Compound & Theory & Remark & E_form [eV/atom] \\
\hline
glassy silicon magnesium oxynitride (Si₀.₅₅Mg₀.₄₅O₁.₀₅₂N₀.₃₃₂) & ML-r²SCAN & a learned potential made the glass & -2.44 \\
glassy silicon tantalum oxynitride (Si₀.₅₁Ta₀.₄₉O₁.₄₁₈N₀.₅₅₁) & ML-r²SCAN & a learned potential made the glass & -2.30 \\